Estimates, from a fitted model

# ML-estimated thermal conductivity [W/(m K)]; ML-estimated formation enthalpy [eV/atom]; ML-estimated melting point [K]; ML-estimated highest phonon frequency [cm⁻¹]; ML-estimated volume per atom [Å^3]
Fd-3m CuCo1.6Sn0.4S4 = 3.09, -0.52, 1249, 393, 16.3
Cu0.68Ag0.21Tl0.09MnTe2 = 3.37, -0.33, 1029, 208, 26
Zr0.75Ho0.25O1.926 = 2.07, -3.8, 2541, 783, 12.1
Al3.7998Cu0.4222C = 21.7, -0.13, 1370, 628, 14.2
CeCuAl2 = 18.2, -0.46, 1375, 341, 19.6
Ga2BaO4 (Fd-3m, cubic) = 3.77, -2.6, 1899, 809, 15.6
Nb3Se10I3 = 1.27, -0.57, 934, 312, 28
Au2NiO4 = 6.3, -0.46, 1257, 655, 11.9
Al2Zn5O6 = 6.9, -2.2, 1773, 713, 12.3
Zn(NbSe3)2 = 2.16, -0.8, 1361, 302, 22
FeH8O4F2 = 1.85, -1.3, 519, 3188, 8.4
CuLiS = 2.14, -0.9, 1259, 377, 14.5
CoBiSeO = 3.29, -0.73, 1168, 482, 17.7
MnTeS3 = 1.69, -0.42, 864, 380, 23
ZrNiGe = 6.7, -0.8, 1888, 286, 15.6
Cu3NbS3.97Se0.03 = 3.92, -0.71, 1422, 432, 20
LaZr3Cd2As2P4 = 1.74, -1.0, 1688, 343, 22
RbTbBeSe3 = 1.29, -1.6, 1507, 422, 27
As2O1.6Se1.4 = 1.70, -0.71, 585, 636, 21
AgY0.1Bi0.9SeO = 0.54, -0.8, 1196, 413, 19.1
Ba2ZnSnS4 = 0.71, -1.6, 1362, 325, 26
RbSnPHO4F = 1.00, -2.1, 832, 1878, 15.1
CoSeF = 4.23, -1.2, 1081, 402, 15.4
ScGaO3 = 11.5, -3.1, 2205, 702, 11.0
Cr0.9Mn0.1OBr = 5.1, -1.7, 1324, 623, 17.8
Rb3CeBi3S8 = 0.62, -1.1, 1146, 301, 30
LaSe3 = 6.0, -1.5, 1384, 227, 26
BF7Na4 = 2.00, -3.1, 857, 972, 12.2
Cs4TeI6 = 0.341, -1.3, 739, 138, 49
MgSi0.9Ge0.1N2Yb0.02O0.03 = 14.7, -1.4, 2075, 989, 10.9
Y2Si1.4Se0.6O7 = 3.24, -3.2, 1763, 1005, 12.5
K0.2Na2.8Sb = 1.41, -0.53, 1046, 196, 30